Compound; Space group; Theory; Elastic shear modulus [GPa]
CrHf48Mg15H16; No. 42; ML-r²SCAN; 52
Ba5As2; Fddd; ML-r2SCAN+rVV10; 9.0